Machine-learning estimates for materials that may not exist.

ML-r²SCAN run on FPtSi [P213], neutral Pt vacancy defect, Pt-rich finished: formation energy of the unrelaxed defect = 2.2 eV
ML-r²SCAN run on β-erbium disilicate, neutral O vacancy defect, O-rich finished: formation energy of the unrelaxed defect = 7 eV
ML-r²SCAN run on Ta9B8 [I-4m2], neutral B vacancy defect, B-rich finished: formation energy of the unrelaxed defect = 2.4 eV
ML-r²SCAN+rVV10 run on NbNa7BP5 [P-1], neutral Na vacancy defect, Na-rich finished: formation energy of the unrelaxed defect = 2.4 eV
ML-r²SCAN run on ordered GaSb0.125As0.875 [F-43m], neutral As vacancy defect, As-rich finished: formation energy of the unrelaxed defect = 3.9 eV
ML-r²SCAN run on CoY [Pm-3m], neutral Co vacancy defect, Co-rich finished: formation energy of the unrelaxed defect = 0.8 eV
ML-r²SCAN run on Pa4SrF6 [P4/mmm], neutral Pa vacancy defect, Pa-rich finished: formation energy of the unrelaxed defect = 2.0 eV
ML-r²SCAN run on Sr2ON2 [I41/amd], neutral Sr vacancy, Sr-rich finished: formation energy of the unrelaxed defect = 5 eV